# Learned estimates of DFT results for possibly hypothetical materials

trirutile zinc tantalate, (110) surface, from the bulk band edges by ML-r2SCAN meta-GGA => ionization potential (IP) 7.83 eV
BaNi (P6<sub>3</sub>/mcm), (10-12) surface by ML-r2SCAN meta-GGA => adsorption energy E<sub>ads</sub> of H at the r2SCAN level -0.64 eV
amorphous Sc0.8Ta0.2O1.7 on 4H-SiC by ML-r2SCAN with hybrid band edges (remark: a learned potential made the glass; this method failed a lab check) => electron tunneling barrier 0.50 eV
CaTlSiH (P3m1) by ML-r2SCAN+rVV10 => formation enthalpy -0.34 eV/atom
film of Ag(001) on Hf-terminated HfB<sub>2</sub>(0001) (aluminium diboride structure) by ML-r2SCAN+rVV10 (remark: this method failed a lab check) => work of separation W<sub>sep</sub> 3.28 J/m²
CoZn<sub>13</sub>/4H-SiC(000-1) by ML-r2SCAN with HSE06 band edges (remark: this method failed a lab check) => Schottky barrier Φ<sub>n</sub> 2.45 eV
SiTaBO<sub>x</sub>N<sub>y</sub> glass (Si:Ta:B = 73:24:3, O:N = 82:18) by ML-r2SCAN with HSE06's shift (remark: a learned potential made the glass; this method failed a lab check) => predicted Tauc gap 4.20 eV
C<sub>10</sub>H<sub>6</sub>F<sub>2</sub>N<sub>4</sub> (P-1), Sb replacing C (SbC), optimal growth conditions for forming the defect by ML-r2SCAN+rVV10 with HSE06 band edges (remark: further charges may be stable) => defect formation energy E^f for a mid-gap Fermi level 3.23 eV